Neural-network predictions for materials that may not exist (not first-principles results):

Compound	Space group	System	Theory	Remark	Result
β-(InxGa1−x)2O3 (x = 0.25)–β-(InxGa1−x)2O3 (x = 0.125) heterointerface (substrate: β-AlIn0.25Ga0.75O3(010))	-	-	an ML model of a dielectric-dependent hybrid + spin-orbit coupling	this method failed a lab check	VBO (β-In0.5Ga1.5O3 relative to β-In0.25Ga1.75O3) 0.09 eV
orthorhombic Ba2MoO4	Pbca	-	ML-HSE06	-	electronic contribution to the dielectric constant 4.99
niobium nitride (110) (rock salt structure) covered by CuZn(110)	-	-	ML-r²SCAN+rVV10	this method failed a lab check	work of separation W_sep 2.73 J m⁻²
Fe65B15W20 metallic glass	-	-	ML-r2SCAN	a learned potential made the glass; the modulus is about 15% above a fully relaxed glass's	Young's modulus (Y) 180 GPa
amorphous 46Al2O3-45.3GeO2-8.8MgO (mol%)	-	-	ML-r2SCAN	a learned potential made the glass	dielectric constant κ (static) 8.8
Pd(001) on GeO2(100) (rutile structure)	-	-	ML-r²SCAN+rVV10 with HSE06 band edges	-	electron Schottky barrier 0.01 eV
amorphous 78TiO2-22Sc2O3 (mol%)	-	-	ML-r²SCAN with HSE06's shift	a learned potential made the glass; this method failed a lab check	predicted Tauc bandgap Eg 4.19 eV
a-Si0.5La0.5O1.524N0.151	-	-	ML-r2SCAN	a learned potential made the glass	predicted band gap Eg including band-tail states 3.87 eV
orthorhombic CaLa4InTe7	Fmmm	-	ML-r²SCAN+rVV10	-	predicted E_gap 0.00 eV
Ta2Ru4ZnAu	R-3m	(01-18) surface	ML-r2SCAN	-	workfunction 4.73 eV
SrWO4	I41/a	Pm on Sr's site, in the growth that favours it most	ML-r²SCAN with HSE06 band edges	further charges may be stable	midgap formation energy -1.15 eV
orthorhombic magnesium orthogermanate	Imma	-	ML-r2SCAN	-	electronic contribution to the dielectric constant 3.20